A fitted model's guesses for known or invented materials (not first-principles results)

Task: estimate the ML-r2SCAN result for TiFeGe (space group Pnma).
Answer: plasma frequency 1.7 eV

Task: estimate the ML-r2SCAN result for Ho₂SrO₂ (space group I4/mmm) (remark: without LO-TO splitting).
Answer: highest zone-center phonon 466 cm⁻¹